Estimates, from a fitted model

# ML-estimated energy gap [eV]; ML-estimated electronic permittivity; ML-estimated volume per atom V₀ [Å³]; ML-estimated zero-frequency dielectric constant
AlHg<sub>2</sub>CuSe<sub>4</sub>: 0.83 9 24.5 16.7
BaHf<sub>0.75</sub>Sn<sub>0.25</sub>O<sub>3</sub>: 4.96 4.2 14.41 25.9
B<sub>0.832</sub>In<sub>0.168</sub>As<sub>0.05</sub>Sb<sub>0.95</sub>: 1.03 12 19.81 13.9
MnCuC<sub>4</sub>N<sub>4</sub>: 3.69 3.1 17.06 4.13
Rb<sub>2</sub>Ni<sub>3</sub>(SiS<sub>4</sub>)<sub>2</sub>: 1.46 5.1 22.1 8.9
Cd<sub>0.9</sub>Mg<sub>0.1</sub>Al<sub>4</sub>Sb<sub>4</sub>S: 1.48 9 28.0 12.0
ScNb2NO5: 2.52 6.1 11.27 29.6
Al4S4Se3: 3.03 5.2 23.0 8.2
Cu<sub>2</sub>Zn<sub>0.4</sub>Cd<sub>0.6</sub>GeS<sub>4</sub>: 2.02 6.8 19.50 9.7
Na<sub>2</sub>CoSn<sub>3</sub>S<sub>8</sub>: 1.59 5.6 23.2 11.6
NaNb<sub>2</sub>ISe<sub>10</sub>: 1.22 7.3 27.4 11.4
Tm<sub>2</sub>Co<sub>0.85</sub>Sr<sub>0.15</sub>MnO<sub>6</sub>: 1.51 5.1 11.04 16.4
In<sub>2</sub>B(AsS<sub>4</sub>)<sub>3</sub>: 2.63 5.5 23.8 9.2
InP<sub>0.87</sub>Sb<sub>0.13</sub>: 1.04 10 26.4 13.6
SrCuTeH: 2.12 7.2 20.6 12.1
Rb<sub>3</sub>Te<sub>2</sub>HCO<sub>13</sub>: 3.72 2.7 15.86 7.3
Ba<sub>0.55</sub>Ga<sub>0.14</sub>P<sub>0.45</sub>S<sub>0.86</sub>: 2.31 5.5 26.6 11.5
ReAs<sub>2</sub>: 0.43 19 16.60 26.0
RbCd<sub>4</sub>In<sub>5</sub>Te<sub>12</sub>: 1.37 7.6 34.9 11.5